According to ML-r2SCAN, a dilute Mo solute in Ga (Pm-3n) has a heat of solution from its element of 0.16 eV.
At the ML-r2SCAN level, AgYCa<sub>2</sub>Te<sub>4</sub> (I4/mmm) shows an electronic permittivity by r2SCAN of 8.4.
According to ML-r2SCAN with hybrid band edges, amorphous Nb2O5 on monolayer WS2 (remark: a learned potential made the glass; this method failed a lab check) has an electron barrier of -0.10 eV.
According to ML-r2SCAN, the (101) surface plane of TiHfAs (I4/mmm) has a surface energy of 2.12 J/m².
At the ML-r2SCAN level, Y6Mg4SiSn2Au7 (P1) shows a plasma frequency of 2.53 eV.
According to ML-r2SCAN with HSE06 band edges, PdH on H-terminated diamond(110) (remark: this method failed a lab check) has an electron barrier of 4.90 eV.
According to ML-HSE06, Ta<sub>2</sub>HfZnS<sub>8</sub> (P2) (remark: without LO-TO splitting) has a highest zone-center phonon frequency of 419 cm⁻¹.
At the ML-r2SCANh level, Gd<sub>4</sub>Nd<sub>6</sub>Si<sub>5</sub>Se<sub>5</sub>O<sub>20</sub> (Pm) shows a static dielectric constant of 17.7.
According to ML-r2SCAN, the (10-14) surface of Sr6PdCu (R-3) has a surface energy of 0.43 J/m².
According to ML-r2SCAN, ReTa<sub>3</sub>Ge<sub>2</sub>C<sub>2</sub> (P3m1) has an estimated band gap of 0.00 eV.
At the ML-r2SCAN+U level, Ag<sub>2</sub>Ni<sub>3</sub>Fr<sub>4</sub>Ge<sub>3</sub>O<sub>12</sub> (P2/m) (300 K) shows an isotopically pure lattice thermal conductivity of 1.04 W/(m K).
At the ML-r2SCAN level, the (102) surface plane of AlMoWMn (Pmmm) shows a work function of 4.31 eV.
At the ML-r2SCAN level, Ga<sub>2</sub>CuRh<sub>2</sub>La (Cmmm) shows a plasma frequency of 4.40 eV.
At the ML-r2SCAN+U level, PbCu6MnMo8O32 (C2) shows a shear modulus of 31.3 GPa.
According to ML-HSE06, Mg at the Cu position in CuSr<sub>2</sub>O<sub>2</sub>Br (R-3m) (remark: further charges may be stable) has a transition level above valence band (0/-1) of 3.63 eV.
According to ML-r2SCAN on a learned potential's paths, migration of the Rh vacancy in RhMnP (P-62m) (path: the easiest) has a migration barrier of 1.98 eV.